| formula | method | remark | result |
|---|---|---|---|
| Ge0.5625Si0.4375/Ge0.03125Si0.96875 heterostructure, pseudomorphic on GaAs(110) | ML-HSE06 + spin-orbit coupling | this method failed a lab check | valence band offset (Si0.4375Ge0.5625 relative to Si0.96875Ge0.03125) 0.29 eV |
| film of Cmc21 Sr2Nb2O7(010) on R-3m CuRhO2(01-12) | ML-r2SCAN+rVV10 with HSE06 band edges | - | valence band offset (Sr2Nb2O7 relative to CuRhO2) -2.65 eV |